# Predictions of a model fitted to DFT for possibly hypothetical materials (not first-principles results)

ML-r2SCAN+rVV10 gives germanium-silicon-tellurium-selenium glass (69 at.% Ge, 10 at.% Si, 14 at.% Te and 7 at.% Se) (remark: a learned potential made the glass) a mean bond length ⟨d⟩ of 2.500 Å. ML-r2SCAN, against HSE06's band edges predicts that Rb on Ti's site in CaSc2TiO6 (space group R3) has a min(E$_T$ − E$_V$, E$_C$ − E$_T$) for the deepest defect level of 1.75 eV. ML-r2SCAN+rVV10 gives tetragonal AgZn$_2$InS$_4$ (space group I-42m) a Young modulus of 61 GPa. ML-r²SCAN predicts that tetragonal W$_2$Mn$_{21}$B$_6$ (space group I4mm) has a minimum plasma energy ħω_p of 0.83 eV. ML-r²SCAN predicts that tetragonal Ca$_2$Pt$_3$AgAl$_4$ (space group P-4m2) has an average volume per atom of 19.1 Å^3/atom. ML-r2SCAN+rVV10 predicts that orthorhombic La$_3$BiTe$_2$ (space group Immm) has an imaginary dielectric function ε$_2$(633 nm) of 4.9. ML-r²SCAN predicts that HfIn3CuSnPd (space group Imm2) has an energy of the lowest plasmon mode of 13.0 eV. ML-r²SCAN predicts that a V$_{Al}$ (q = 0) center in monoclinic Ca$_2$Pd$_2$Al$_3$ (space group C2/m) (in the aluminum-rich limit) has a variation of the total magnetic moment of 0.00 μ_B. ML-r2SCAN+rVV10 with HSE06 band edges gives Fm-3m Pt(111) on Fd-3m C(110), fit 2 (remark: this method failed a lab check) a hole Schottky barrier of 1.18 eV. ML-r2SCAN+rVV10 shifted to the HSE06 gap predicts that orthorhombic Na$_3$MgSr$_2$Sb$_3$ (space group Cmm2) has a double refraction at long wavelengths of 0.030. ML-r²SCAN predicts that monoclinic Ca$_8$Ti$_2$Rh (space group C2/m) has an energy of the lowest plasmon mode of 9.3 eV. ML-r2SCAN+rVV10 predicts that cubic potassium bismuthide (space group Fm-3m) has a transverse wave speed c$_T$ of 1.49 km/s.